Compound  Symmetry  Case  Method  Remark  Result
tetragonal Sn  I41/amd  dilute solid solution of aluminum  ML-DFT (r2SCAN)  -  impurity solution energy relative to its pure element 0.38 eV
Ta5B6 (010) [Cmmm] on top of Bi2O2Te (101) [I4/mmm]  -  -  ML-r2SCAN+rVV10 with HSE06 band edges  this method failed a lab check  electron barrier height -0.58 eV
amorphous 48.3MgO·39.3SiO2·12.4Sc2O3  -  -  ML-DFT (r2SCAN)  a learned potential made the glass  energy of formation -3.10 eV atom⁻¹
tetragonal AlGaLi2S4  I-4  Si substituting for Al (Si_{Al})  ML-hybrid DFT (HSE06)  further charges may be stable  trap level E_t − E_v (1+/0) 3.54 eV
triclinic C2F2Ge5  P1  (1-10) face  ML-DFT (r2SCAN)  -  surface energy γ 0.60 J/m^2
monoclinic CsIn2PdRbS3  P21/m  -  ML-DFT (r2SCAN)  -  ΔH_f -0.99 eV atom⁻¹
amorphous Al48Y32Ga11Ta9 oxide  -  -  ML-hybrid DFT (HSE06)  a learned potential made the glass  estimated band gap including tail states 5.17 eV
Tl (0001)/BiOCl (001) stack  -  -  ML-r2SCAN+rVV10 with HSE06 band edges  -  electron barrier height -0.22 eV
interface of β-Al0.5In0.25Ga1.25O3 with β-Al0.75Ga1.25O3 (substrate: β-Al0.5Ga1.5O3(−201))  -  -  an ML model of a dielectric-dependent hybrid + spin-orbit coupling  this method failed a lab check  ΔE_v (β-Al0.5In0.25Ga1.25O3 relative to β-Al0.75Ga1.25O3) 0.31 eV
tetragonal As5CsNi2Sb9Te9  I4122  -  ML-r2SCAN+rVV10  -  plasma energy 1.64 eV
orthorhombic Al4Ni13Sc6Y3  Pmma  -  ML-DFT (r2SCAN)  -  plasma energy 2.68 eV
Nb2Fe  I41/amd  -  ML-DFT (r2SCAN)  -  ΔH_f 0.07 eV atom⁻¹